Approximate values: calculated results with some random noise added.

With approximate r²SCAN (VASP, relaxed), the ΔE_seg (bulk reference) for Si-site S at the junction of amorphous Ti0.50Si0.50 with Si (sample no. 11, layer 1, site no. 3, local environment: 6 Ti, 2 Si) is about -2.7 eV.
At the approximate HSE06 hybrid DFT level, the binding energy (energy released on pairing) for Y_Zr′ + F_i′ ⇌ (Y_Zr-F_i)′′ for the Y_Zr–F_i complex in baddeleyite (zirconium dioxide) (remark: Y_Zr–F_i can rearrange into a lower defect; F_i can rearrange into a lower defect) is about 0.3 eV.
Approximate r2SCAN meta-GGA metastable (3−/2−) level relative to the valence band maximum for the Ca_Ga–V_Ga complex in monoclinic gallium(III) oxide (remark: Ca_Ga–v_Ga(-3) may not be converged; Ca_Ga–v_Ga can rearrange into a lower defect): about 1.3 eV.
Going by approximate HSE06 hybrid DFT, the (0/1+) level's depth below the conduction band minimum for the F_O–V_Be complex in wurtzite beryllia (P63mc) should be about 8.7 eV.
In the case of the S_Si defect with 2 Ge and 2 Si in its coordination shell at site 3 in plane 4 of the Si0.5Ge0.5/a-Ti0.50(Si,Ge)0.50 junction (wide sample 6), the ΔE_seg (bulk reference) from approximate HSE06 with spin–orbit coupling is about -0.66 eV.
The approximate r²SCAN (VASP, relaxed, spin orbit: False) functional places the electron barrier height shift for In for Si in plane 2 (site 4, with 4 Si as neighbours) at a contact of amorphous Ti0.50Si0.50 on Si, sample 10 at about 0.28 eV.
Checked the approximate PBE0 (4+/6+) level relative to the valence band maximum for the N_O–Ta_Hf complex in monoclinic ordered Hf0.5Zr0.5O2 (Pc, an ordered alloy) (remark: the host may rearrange around N_O–Ta_Hf(+6); N_O–Ta_Hf(+6) may not be converged) and got 1.46 eV.
The predicted conduction band offset Ec(GaAs0.3125Sb0.6875) − Ec(Al0.25Ga0.75Sb) for Al0.25Ga0.75Sb/GaAs0.3125Sb0.6875 on In0.9375Ga0.0625As(001), using approximate HSE06 with spin–orbit coupling, is about -0.85 eV.
Based on approximate HSE06 hybrid DFT, the (2−/1−) level relative to the valence band maximum for the C_O–C_O complex in ferroelectric orthorhombic hafnia (remark: a level of C_O–C_O may be missing) is estimated at 4.44 eV.
